Calculated results with some random noise added

Formula, Symmetry, Case, Theory, Remark, Em along [0 0 1] [eV]
GeO2, P3121, "W migration by the interstitial mechanism, α-quartz, charge +2", approximate DFT-HSE06, "r2SCAN's barrier changed by +0.51 eV from the smaller supercell to the larger, so it may not be converged in the cell's size; In r2SCAN a form with the displaced host atom further from the guest, or the host further rearranged, lies up to 0.1 eV below the lowest compact form", 1.44